Surrogate-model predictions

* monoclinic HfO2, 1NN complex of the O vacancy with N substituting for O: ML-predicted HSE06 energy lowering upon pairing, N_O(+5) + v_O(+2) → N_O–v_O(+7) -1.41 eV